* Sr7Ba (#225): ML-DFT (r2SCAN) σ_abs/V for a small spherical nanoparticle in water at λ = 400–700 nm 65.0 μm²/μm³
* Mn3Cr6Ga2Ir15Rh6 (#57): ML-DFT (r2SCAN) σ_abs/V for a small spherical nanoparticle in water at λ = 400–700 nm 9.3 μm²/μm³
* Zr12Zn3Ge (#123): ML-DFT (r2SCAN) σ_abs/V for a small spherical nanoparticle in water at λ = 400–700 nm 14.6 μm²/μm³
* LaYTaSi3Pt4 (P-4m2): ML-DFT (r2SCAN) σ_abs/V for a small spherical nanoparticle in water at λ = 400–700 nm 11.7 μm²/μm³
* TiRh4Pd (F-43m): ML-DFT (r2SCAN) σ_abs/V for a small spherical nanoparticle in water at λ = 400–700 nm 8.67 μm²/μm³
* LaRh3Si7 (#167): ML-DFT (r2SCAN) σ_abs/V for a small spherical nanoparticle in water at λ = 400–700 nm 7.74 μm²/μm³
* Pd2RhBi (Cmcm): ML-DFT (r2SCAN) σ_abs/V for a small spherical nanoparticle in water at λ = 400–700 nm 16.2 μm²/μm³
* GeTeS (Pmm2): ML-r²SCAN+rVV10 σ_abs/V for a small spherical nanoparticle in water at λ = 400–700 nm 8.81 μm²/μm³
* VMnSi2 (#38): ML-DFT (r2SCAN) σ_abs/V for a small spherical nanoparticle in water at λ = 400–700 nm 12.0 μm²/μm³
* LaPdAg (#12): ML-DFT (r2SCAN) σ_abs/V for a small spherical nanoparticle in water at λ = 400–700 nm 18.8 μm²/μm³
* Sc2TiAl3 (#123): ML-DFT (r2SCAN) σ_abs/V for a small spherical nanoparticle in water at λ = 400–700 nm 14.8 μm²/μm³
* MgMn3Cr2Se2 (#123): ML-DFT (r2SCAN) σ_abs/V for a small spherical nanoparticle in water at λ = 400–700 nm 13.2 μm²/μm³